Estimates, from a fitted model

Columns: ML-estimated volume per atom [Å³]; ML-estimated enthalpy of formation [eV/at.]; ML-estimated melting point [K]
lanthanum iodide La4I3 = 36, -1.17, 1344
B5MgN = 8.3, -0.47, 2171
BC4KO4 = 13.4, -1.15, 826
zinc bismuth sulfide ZnBi2S4 (#12) = 24, -0.49, 1038
magnesium molybdenum oxide Mg3MoO6 = 10.6, -2.67, 1906
ZrNH5C6Cl4O2 = 15.4, -0.71, 546
AlMo5NaO20Sr3 = 14.3, -2.50, 1422
LiRu5H4SNO3 = 10.3, -0.55, 1059